# A fitted model's guesses for real and hypothetical materials (not first-principles results)

Ag (Fm-3m), dilute Sn solute | ML-DFT (r2SCAN) | heat of solution from its element: 0.04 eV
Y4C3 (I-43d), C-site N (N_C) | ML-hybrid DFT (HSE06) (remark: further charges may be stable) | transition level above valence band (+1/0): 1.05 eV
Mn(SO4)2 (manganese(IV) sulfate) (Pca21) | ML-r2SCAN+U | mean linear thermal expansion at 300 K: 14.1 ppm/K
NaBaSi2As5 (P42/nmc) | ML-r2SCAN and r2SCAN+rVV10 | static permittivity: 13.9
Al2Au3Bi3 (Pmmm) | ML-DFT (r2SCAN) | plasma frequency: 6.18 eV
NiMg2(107) slab (I4/mmm) | ML-DFT (r2SCAN) | work function: 3.66 eV
crystalline AgIr/amorphous HfSiO4 interface, with 7 O/nm² at the interface | ML-DFT (r2SCAN) (remark: a learned potential made the glass; this method failed a lab check) | effective work function: 6.16 eV
RhSbO4(100) slab (I41md), from the bulk band edges | ML-DFT (r2SCAN) | ionization energy: 6.59 eV
CaGeI4 (C2/m) | ML-r2SCAN+rVV10 | bulk modulus: 15.9 GPa
amorphous 30.3B2O3·59.2SiO2·10.6Al2O3 | ML-r2SCAN+rVV10 (remark: a learned potential made the glass) | Young's modulus: 47.8 GPa
Ga2NiSb3 (P3m1) | ML-r2SCAN+rVV10 | plasma frequency: 3.78 eV
CaSi2Se5 (Cmce) | ML-r2SCAN+rVV10 | bulk modulus: 26.3 GPa
ZnMgLaCa(110) slab (F-43m) | ML-DFT (r2SCAN) | work function: 3.16 eV
KIn3S5 (R32) | ML-r2SCAN+rVV10 | bulk modulus: 24.7 GPa
NpTe9Rh3I4Br3 (R-3m) | ML-r2SCAN+rVV10 | energy of formation: -0.55 eV/atom
SnGeSiS6(110) slab (Fdd2), from the bulk band edges | ML-hybrid DFT (HSE06) | ionization energy: 7.17 eV
FeNi6O7 (P63/mmc) | ML-r2SCAN+U+rVV10 (remark: without LO-TO splitting) | top optical phonon: 585 cm-1
ThC2N4 (R-3), C_Th + Th_C antisite pair, charge: 0 | ML-DFT (r2SCAN) | energy to exchange two nearby atoms: 6.86 eV
CrTaZr2C2Si2 (P63/mmc) | ML-DFT (r2SCAN) | shear modulus: 120 GPa
TlPaSiO5 (C2/c), F on O's site | ML-hybrid DFT (HSE06) (remark: further charges may be stable) | transition level above valence band (+1/0): 3.09 eV
C9H27Si3Sn (R32) | ML-r2SCAN+rVV10 | estimated band gap: 4.11 eV
InAl3Sb4 (P-43m), Fe on In's site, in the growth that favours it most | ML-r2SCAN+rVV10 with HSE06 band edges (remark: further charges may be stable) | formation energy with Fermi level in mid gap: 1.31 eV
Fe6ReB3 (P63mc) | ML-DFT (r2SCAN) | shear modulus: 111 GPa
Ba2Sb10Se6S3(0001) slab (R-3m) | ML-r2SCAN+rVV10 | work function: 4.80 eV